Estimated by a model fitted to DFT

Formula; Functional; Remark; Work of separation [J m⁻²]
Ti₃Ge(101)/Mg₃P₂O₈(011) interface; ML-predicted r²SCAN+rVV10; this method failed a lab check: work of separation; 1.02
ZrSi(001)/Nb₅Ge₃(101) interface; ML-predicted r²SCAN+rVV10; -; 4.13
NdAlO₃(0001)/BaCO₃(100) interface; ML-predicted r²SCAN+rVV10; -; 1.08
hexagonal YSi₂(101̄0)/AgGaTe₂(103) interface; ML-predicted r²SCAN+rVV10; this method failed a lab check: work of separation; 0.74
Ta₂N(101̄0)/ScNbO₄(010) interface; ML-predicted r²SCAN+rVV10; this method failed a lab check: work of separation; 2.71
Pm-3m PrCd(100) on Fm-3m Cs2PbCl6(111); ML-predicted r²SCAN+rVV10; this method failed a lab check: work of separation; 1.98
Fd-3m LaRh2(100) on P-3m1 Ti2O(01-11); ML-predicted r²SCAN+rVV10; -; 3.75
Pt(111) in contact with Mo₂N(101) (anti-anatase structure); ML-predicted r²SCAN+rVV10; this method has passed no lab check, and failed one on pairs that react; 3.96